Surrogate-model predictions

At the ML-predicted r2SCAN+rVV10 level, a film of tin(110) (I4₁/amd) on RbLuSe₂(101̄4) (R3̄m) (remark: this method failed a lab check: work of separation) shows a work of separation of 0.45 J/m².